# Predictions of a model fitted to DFT for materials that may not exist

When the CdSTe (31.25% Te)/In₀.₈₁₂₅Al₀.₁₈₇₅As₀.₆₈₇₅Sb₀.₃₁₂₅ heterojunction, coherently strained to (001)-oriented GaAs is calculated with ML-HSE06+SOC (remark: this method failed a lab check), the ΔEc (In₀.₈₁₂₅Al₀.₁₈₇₅As₀.₆₈₇₅Sb₀.₃₁₂₅ relative to CdS₀.₆₈₇₅Te₀.₃₁₂₅) is 0.17 eV.